Compound & Symmetry & Theory & G-modulus [GPa] \\
\hline
C22H12N2O2S & P-1 & ML-r²SCAN & 5 \\